| Compound | Symmetry | Theory | Remark | Result |
|---|---|---|---|---|
| NaLiZnGeO4 | I-4 | ML-r2SCAN+rVV10 | - | mean electron mass 0.40 m_e |
| Cs3MnTlB2Se2O12 | P31m | ML-HSE | - | estimated band gap 4.32 eV |
| MgPd(100)/Ba4As2O(001) contact, coincidence cell 3 | - | ML-r2SCAN+rVV10 with HSE06 band edges | this method failed a lab check | electron barrier 0.30 eV |
| Sn(100) on Sr2TiO4(001) (K2NiF4 structure) | - | ML-r2SCAN+rVV10 with HSE06 band edges | - | electron barrier 0.33 eV |